Estimates, from a fitted model

For each compound: ML-estimated formation enthalpy [eV atom⁻¹]; ML-estimated thermal conductivity λ [W/(m K)]; ML-estimated shear modulus [gigapascals]; ML-estimated volume modulus [GPa]; ML-estimated coefficient of linear thermal expansion [10⁻⁶/K]
Ag0.56Ge0.44: 0.08 20.4 24.0 81 19
Ca4NF5: -3.43 2.94 44.4 75 18
SmLa: -0.04 10.2 17.6 33.0 10
hexagonal B2La (No. 191): -0.55 30.6 103 127 7.3
BaRb6Pd3Br14: -1.52 0.68 6.7 13.0 41
Br3Sc2: -1.73 1.46 16.0 27.4 24
Dy5Yb3: -0.03 2.45 13.8 23.2 18
TmFe4Si8: -0.42 7.6 113 164 10
orthorhombic BrF (No. 63): -0.57 1.36 6.2 9.9 46
Rb2Lu3Br11: -2.12 0.76 7.2 14.4 28
Cs4K9Tb3Ge2F30: -3.36 0.80 14.6 32.4 27
KZnO2: -1.51 3.55 25.1 62 18
orthorhombic CeNiO3 (No. 62): -2.69 5.5 72 170 10
ScFe: -0.16 21.6 43.4 100 13
Li2CuSe2: -0.88 5.7 17.9 41.0 26
Eu2S3O12: -2.24 3.91 26.3 49.0 13